Estimated by a model fitted to DFT

With ML-estimated r2SCAN+rVV10, we obtain for La(001) on LaScO3(001) (orthorhombic perovskite structure) (remark: this method failed a lab check: a work of adhesion's change between two substrates) an ideal work of separation (W_sep) of 1.4 J m-2. Calculations on rhombohedral NiBr2 (0001) with a cubic K (100) overlayer with ML-estimated r2SCAN+rVV10 (remark: this method failed a lab check: work of separation) yield a separation work of 0.4 J m-2.